Q: What does ML-r2SCAN meta-GGA give for the Nb2RhBa2TlO9(11-22) surface [P-3m1]?
A: The adsorption energy of H by r2SCAN is -0.78 eV.

Q: What does ML-r2SCAN meta-GGA give for a neutral S-site vacancy in InAg2GeS4 [I-4] (S-rich growth conditions)?
A: The defect formation energy is 1.40 eV.

Q: What does ML-DFT (PBEsol) give for the YIn(100) surface [P4/mmm]?
A: The work function is 3.66 eV.

Task: estimate the ML-r2SCAN+rVV10 result for the CuZn (110)/VN (001) interface (remark: this method failed a lab check).
Answer: work of separation 1.51 J/m²